Task: estimate the ML-HSE06+SOC result for the Al$_{0.5625}$Ga$_{0.4375}$As$_{0.3125}$P$_{0.6875}$/GaP$_{0.75}$As$_{0.25}$ heterojunction on Al$_{0.375}$Ga$_{0.625}$As(001).
Answer: estimated band gap E$_{g}$ of Al$_{0.5625}$Ga$_{0.4375}$As$_{0.3125}$P$_{0.6875}$ 1.81 eV

Task: estimate the ML-HSE06+SOC result for the Ga$_{0.5}$In$_{0.5}$P/ZnS$_{0.0625}$Se$_{0.375}$Te$_{0.5625}$ heterojunction on Ge$_{0.90625}$Sn$_{0.09375}$(001).
Answer: estimated band gap E$_{g}$ of In$_{0.5}$Ga$_{0.5}$P 1.67 eV

Q: What does ML-HSE06+SOC give for the Ga$_{0.5625}$In$_{0.4375}$Sb/InP$_{0.875}$As$_{0.125}$ heterojunction on InP(001)?
A: The estimated band gap E$_{g}$ of In$_{0.4375}$Ga$_{0.5625}$Sb is 0.311 eV.

Task: estimate the ML-HSE06+SOC result for the Al$_{0.0625}$Ga$_{0.9375}$As$_{0.0625}$Sb$_{0.9375}$/GaAs heterojunction on AlAs$_{0.25}$Sb$_{0.75}$(001).
Answer: estimated band gap E$_{g}$ of Al$_{0.0625}$Ga$_{0.9375}$As$_{0.0625}$Sb$_{0.9375}$ 0.66 eV

Q: What does ML-HSE06+SOC give for the GaSb$_{0.1875}$As$_{0.8125}$/InAs heterojunction on GaSb(001)?
A: The estimated band gap E$_{g}$ of GaAs$_{0.8125}$Sb$_{0.1875}$ is 0.225 eV.

Q: What does ML-HSE06+SOC give for the Zn$_{0.375}$Mg$_{0.625}$S$_{0.1875}$Te$_{0.8125}$/Al$_{0.4375}$Ga$_{0.5625}$As$_{0.5625}$P$_{0.4375}$ heterojunction on ZnSe(001)?
A: The estimated band gap E$_{g}$ of Zn$_{0.375}$Mg$_{0.625}$S$_{0.1875}$Te$_{0.8125}$ is 1.64 eV.

Q: What does ML-HSE06+SOC give for the In$_{0.3125}$Al$_{0.375}$Ga$_{0.3125}$As/MgSe$_{0.5625}$S$_{0.4375}$ heterojunction on InP(001)?
A: The estimated band gap E$_{g}$ of In$_{0.3125}$Al$_{0.375}$Ga$_{0.3125}$As is 1.20 eV.

Q: What does ML-HSE06+SOC give for the Ge$_{0.75}$Si$_{0.25}$/GaAs heterojunction on Ge(110)?
A: The estimated band gap E$_{g}$ of Si$_{0.25}$Ge$_{0.75}$ is 0.86 eV.

Task: estimate the ML-HSE06+SOC result for the Ga$_{0.875}$In$_{0.125}$Sb/InAs$_{0.125}$P$_{0.5625}$Sb$_{0.3125}$ heterojunction on AlAs$_{0.25}$Sb$_{0.75}$(001).
Answer: estimated band gap E$_{g}$ of In$_{0.125}$Ga$_{0.875}$Sb 0.493 eV

Q: What does ML-HSE06+SOC give for MgS/Si0.71875Ge0.15625Sn0.125 on MgS0.9375Te0.0625(110)?
A: The estimated band gap E$_{g}$ of MgS is 4.48 eV.

Task: estimate the ML-HSE06+SOC result for ZnSe/GaP on AlP(001).
Answer: estimated band gap E$_{g}$ of ZnSe 2.31 eV

Q: What does ML-HSE06+SOC give for the In$_{0.125}$Ga$_{0.875}$As$_{0.8125}$P$_{0.1875}$/Ga$_{0.75}$In$_{0.25}$P heterojunction on Al$_{0.125}$Ga$_{0.875}$As(001)?
A: The estimated band gap E$_{g}$ of In$_{0.125}$Ga$_{0.875}$As$_{0.8125}$P$_{0.1875}$ is 1.30 eV.

Q: What does ML-HSE06+SOC give for the GaSb$_{0.1875}$As$_{0.8125}$/GaSb$_{0.4375}$P$_{0.5625}$ heterojunction on GaAs(110)?
A: The estimated band gap E$_{g}$ of GaAs$_{0.8125}$Sb$_{0.1875}$ is 1.01 eV.

Q: What does ML-HSE06+SOC give for the Sn$_{0.125}$Ge$_{0.875}$/Ge$_{0.6875}$Si$_{0.3125}$ heterojunction on Si$_{0.75}$Ge$_{0.25}$(001)?
A: The estimated band gap E$_{g}$ of Ge$_{0.875}$Sn$_{0.125}$ is 0.243 eV.

Task: estimate the ML-HSE06+SOC result for the Ge/Sn$_{0.0625}$Si$_{0.9375}$ heterojunction on Ge(110).
Answer: estimated band gap E$_{g}$ of Ge 0.70 eV

Q: What does ML-HSE06+SOC give for In0.625Al0.375P/Si0.125Ge0.875 on In0.3125Al0.6875P(001)?
A: The estimated band gap E$_{g}$ of In$_{0.625}$Al$_{0.375}$P is 2.08 eV.